Predictions of a model fitted to DFT for known or invented materials (not first-principles results)

[ML-r²SCAN] Sc3Ti8Fe12Rh3C2 (P6/mmm): absorptive part of the interband relative permittivity at 0.75 eV = 50.9